Estimated by a model fitted to DFT

Formula  Space group  Case  Functional  Migration barrier [eV]
BeO  No. 186  diffusion of interstitial Ge, wurtzite, 2- charge state  surrogate r²SCAN  1.66
WS2  No. 194  diffusion of interstitial As, bulk 2H, 1+ charge state  surrogate r²SCAN  0.87
Ge  Fd-3m  vanadium migration by the interstitial mechanism, diamond-cubic, charge 0  estimated r²SCAN  0.85
SiC  No. 186  diffusion of interstitial Cu, 4H, 2+ charge state  estimated HSE  1.73